Surrogate-model predictions

| Crystal | Case | Functional | Result |
|---|---|---|---|
| m-HfO2 | pair made of the oxygen vacancy and a copper interstitial defect | surrogate DFT-HSE06 | binding energy for (V_O-Cu_i)× formed from V_O× + Cu_i× (energy released on pairing) 1.71 eV |
| Si | pair made of a substitutional phosphorus dopant and a manganese interstitial defect | ML-DFT-HSE06 | binding energy for (P_Si-Mn_i)× formed from P_Si• + Mn_i× + e⁻ (energy released on pairing) 0.38 eV |
| 4H-SiC | pair made of an oxygen-for-carbon substitution and a strontium-for-carbon substitution | ML-estimated DFT-HSE06 | binding energy for (O_C-Sr_C)′′ formed from O_C× + Sr_C′′ (energy released on pairing) 1.82 eV |
| Ge | pair made of a beryllium interstitial defect and an oxygen interstitial defect | ML-estimated DFT-HSE06 | binding energy for n-type limit, EF = Ec (energy released on pairing) 0.67 eV |
| corundum (Al2O3) | pair made of a lithium-for-aluminum substitution and a tin-for-aluminum substitution | ML-DFT-HSE06 | binding energy for (Li_Al-Sn_Al)′′′ formed from Li_Al′′ + Sn_Al′ (energy released on pairing) -0.57 eV |
| gallium arsenide (GaAs) | pair made of a germanium-for-gallium substitution and a tin-for-gallium substitution | ML-estimated DFT-HSE06 | binding energy for neutral pair from neutral constituents (energy released on pairing) -0.28 eV |